Crystal, Functional, Remark, Energy of formation per atom [eV atom⁻¹]
glassy Te0.38Ge0.26Si0.25As0.11, ML-r2SCAN+D3, a learned potential made the glass, 0.06